Approximate values from a learned model for real and hypothetical materials

tetragonal CuIr14 [#136], (110) face; ML-r²SCAN; work function 5.2 eV
Pd(111) on NaCl(110) (rock salt structure); ML-r2SCAN+rVV10 with HSE06 band edges; electron barrier 3.1 eV
monoclinic GaInO3 [#15]; ML-HSE06, on the structure from r2SCAN; electronic permittivity in HSE06 3.7
montebrasite (LiAlPO5H); ML-r²SCAN; hole mass 4 m_e
cubic BaSe(100)/trirutile MgSb2O6(100) stack; ML-r2SCAN+rVV10 with HSE06 band edges; valence offset (film less substrate) 2.5 eV
triclinic SrH4As2O8 [#2]; ML-r²SCAN; electron effective mass 0.5 electron masses
Mo2Re7C14 [Cmcm], neutral C vacancy, C-rich; ML-r²SCAN; formation energy 1.8 eV
cubic BaO(100) on top of hexagonal CdSe(10-10); ML-r2SCAN+rVV10 (remark: this method failed a lab check); work of separation 0.6 J/m²
CaBaS2 [P-4m2]; ML-r2SCANh; static dielectric constant 9
hexagonal GaPt5Mg3 [#189], (11-21) face; ML-r²SCAN; surface energy 1.4 J/m²
CsCl-type SmRh(110) on top of tetragonal ZnP2(001); ML-r2SCAN+rVV10 (remark: this method failed a lab check); work of separation 1.8 J/m²
KFeMo2O8 [P-3m1], (01-12) surface, from the bulk band edges; ML-HSE; ionization energy 9.1 eV